| compound | symmetry | system | method | remark | result |
|---|---|---|---|---|---|
| Lu<sub>3</sub>O<sub>4</sub> | Pmm2, No. 25 | - | ML-r2SCAN | - | predicted energy gap 0.36 eV |
| NaZn8GaTe8S2 | Pmc21 | - | ML-r²SCANh | - | E<sub>form</sub> -0.72 eV per atom |
| amorphous B<sub>2</sub>O<sub>3</sub>-ZnO-Al<sub>2</sub>O<sub>3</sub> (molar ratio 46.3:37.4:16.3) | - | - | ML-r²SCAN+rVV10 | a learned potential made the glass | mass density 2.95 g/cm^3 |
| silver aluminum telluride | R-3m, No. 166 | - | ML-r2SCAN | without LO-TO splitting | maximum zone-center phonon frequency (no LO-TO splitting) 262 cm⁻¹ |
| BaCa<sub>2</sub>Au<sub>9</sub> | R-3m, No. 166 | - | ML-r2SCAN | - | E<sub>form</sub> -0.60 eV per atom |
| ErAu<sub>2</sub> in contact with β-Ga<sub>2</sub>O<sub>3</sub> (100) | - | - | ML-r2SCAN | - | energy per unit interface area -2.53 J/m^2 |
| Sm<sub>3</sub>B<sub>3</sub>Sb<sub>4</sub>RuRh<sub>8</sub> | Cmmm, No. 65 | - | ML-r2SCAN | - | bulk modulus B 164 GPa |
| amorphous Sc<sub>2</sub>O<sub>3</sub>-TiO<sub>2</sub> (molar ratio 61.3:38.7) | - | - | ML-r²SCAN+rVV10 | a learned potential made the glass | mass density 3.90 g/cm^3 |
| Y<sub>3</sub>GaP<sub>4</sub> | P-43m, No. 215 | point defect P<sub>Ga</sub>, at the chemical potential limit most favorable to the defect | ML-r²SCAN+rVV10 with HSE06 band edges | further charges may be stable | ΔH<sub>f</sub> (E<sub>F</sub> = E<sub>VBM</sub> + E<sub>g</sub>/2) 1.27 eV |
| TiTl2VFe4HgSe8 | P-1 | - | ML-r2SCAN | - | hole eff. mass 5.6 m_e |
| YZnAl<sub>4</sub> | P2<sub>1</sub>/m, No. 11 | - | ML-r2SCAN | - | Drude plasma frequency 4.75 eV |
| AgSe<sub>2</sub> | C2/m, No. 12 | neutral point defect V<sub>Ag</sub>, silver chemical potential at its upper limit | ML-r²SCAN+rVV10 | - | E<sub>f</sub> 0.57 eV |